Machine-learning estimates (not calculations):

When tetragonal La₂CoCuN (P4/mmm) is calculated with ML-r²SCAN, the size of the spin polarisation at Fermi level is 1.1 %.
When cubic Sc₃Rh₄Sn₁₃ (Pm3̄n) is calculated with ML-r²SCAN, the elastic constant (C44) is 32.7 GPa.